Output of a DFT surrogate for materials that may not exist (not first-principles results)

ML-DFT (r2SCAN) run on (10-10) rhombohedral Pr7Al8ThO24 surface (R32) finished: surface energy γ = 1.6 J m⁻²
ML-hybrid DFT (HSE06) run on Li3PoF (Pm-3m), (211) surface, from the bulk band edges finished: ionization energy = 4.7 eV
ML-r2SCAN+rVV10 run on hexagonal Al5C3N (0001) on hexagonal ZnO (10-10) (remark: this method failed a lab check) finished: ideal work of separation (W_sep) = 1.5 J m⁻²
ML-DFT (r2SCAN) run on (113) tetragonal Ca4Y2Hf2Zn12Ni surface (P4/mmm) finished: WF = 3.4 eV